Estimates for ideal, clean interfaces

formula & method & remark & result \\
\hline
F-43m ZnSe(110) with a Pm-3m KMgF$_{3}$(100) overlayer & ML-r²SCAN+rVV10 & - & work of interfacial separation 0.33 J/m^2 \\
P4/mmm TiAl(101) with a P-3m1 Ni$_{2}$In$_{3}$(10-10) overlayer & ML-r²SCAN+rVV10 & - & work of interfacial separation 2.83 J/m^2 \\
P-3m1 ZrS$_{2}$(0001) with an I4/mcm Co$_{2}$B(101) overlayer & ML-r²SCAN+rVV10 & this method failed a lab check: work of separation & work of interfacial separation 1.32 J/m^2 \\
P6$_{3}$/mmc ZrNi$_{3}$(10-10) with a Pm-3m ThRh$_{3}$(111) overlayer & ML-r²SCAN+rVV10 & - & work of interfacial separation 4.1 J/m^2 \\
Pm-3m ScAl$_{3}$(110) with a Fm-3m Cu(100) overlayer & ML-r²SCAN+rVV10 & - & work of interfacial separation 2.82 J/m^2 \\
La(001) bonded to TiSi(210) (FeB type) & ML-r²SCAN+rVV10 & this method has passed no lab check, and failed one on pairs that react & work of separation (WoS) 2.14 J/m^2 \\
R-3m CdCl$_{2}$(0001) with a P2$_{1}$/c BaO$_{2}$H$_{2}$(001) overlayer & ML-r²SCAN+rVV10 & - & work of interfacial separation 0.3 J/m^2 \\
Fd-3m Si(100) with a Fm-3m SnF$_{3}$(100) overlayer & ML-r²SCAN+rVV10 & - & work of interfacial separation 0.96 J/m^2 \\
P6$_{3}$/mmc WS$_{2}$(0001) with a Fdd2 PtF$_{4}$(010) overlayer & ML-r²SCAN+rVV10 & - & work of interfacial separation 0.5 J/m^2 \\
RuAl(110) bonded to Ta$_{2}$Si(101) (CuAl2 type) & ML-r²SCAN+rVV10 & this method has passed no lab check, and failed one on pairs that react & work of separation (WoS) 4.49 J/m^2 \\
P21/c ZrO2(11-1) on Fm-3m Rb2O(100) & ML-r²SCAN+rVV10 & - & work of interfacial separation 0.4 J/m^2 \\
Pnnm RuSb$_{2}$(110) with a Pm-3m Na$_{3}$OCl(110) overlayer & ML-r²SCAN+rVV10 & - & work of interfacial separation 0.75 J/m^2 \\
P4/mmm CoPt(001) on Fm-3m NdS(100) & ML-r²SCAN+rVV10 & - & work of interfacial separation 2.55 J/m^2 \\
Ir(001) bonded to Nb$_{2}$C(0001) (anti-CdI2 type) & ML-r²SCAN+rVV10 & this method has passed no lab check, and failed one on pairs that react & work of separation (WoS) 6.98 J/m^2 \\
Pnma SnSe(100) with a F-43m ScPtSb(110) overlayer & ML-r²SCAN+rVV10 & - & work of interfacial separation 0.97 J/m^2 \\
Fm-3m Li$_{3}$Sb(111) with a R-3m Sr$_{2}$NI(10-14) overlayer & ML-r²SCAN+rVV10 & - & work of interfacial separation 0.81 J/m^2 \\
F-43m TmNiSb(110) with a P6/mmm YbSi$_{2}$(10-11) overlayer & ML-r²SCAN+rVV10 & this method failed a lab check: work of separation & work of interfacial separation 1.93 J/m^2 \\
Pnma BaBr2(001) on Fm-3m ZrO2(111) & ML-r²SCAN+rVV10 & - & work of interfacial separation 0.49 J/m^2 \\
I-42d ZnCN$_{2}$(100) with a P4/mbm V$_{3}$B$_{2}$(100) overlayer & ML-r²SCAN+rVV10 & this method failed a lab check: work of separation & work of interfacial separation 1.97 J/m^2 \\
P2$_{1}$/m ZrSe$_{3}$(001) with a P-43m Cu$_{3}$TaSe$_{4}$(100) overlayer & ML-r²SCAN+rVV10 & - & work of interfacial separation 0.46 J/m^2 \\
Fm-3m PaN(100) with a C2/m Pt$_{3}$Si(11-1) overlayer & ML-r²SCAN+rVV10 & - & work of interfacial separation 3.48 J/m^2 \\
P4$_{2}$/mnm MoO$_{2}$(100) with a R-3m PdCoO$_{2}$(0001) overlayer & ML-r²SCAN+rVV10 & - & work of interfacial separation 2.51 J/m^2 \\
P6/mmm YB$_{2}$(10-11) with a P6$_{3}$/mmc Mg(10-10) overlayer & ML-r²SCAN+rVV10 & - & work of interfacial separation 1.74 J/m^2 \\
P4/mmm NbIr(101) with a Pnma Ni$_{2}$Si(101) overlayer & ML-r²SCAN+rVV10 & - & work of interfacial separation 4.11 J/m^2 \\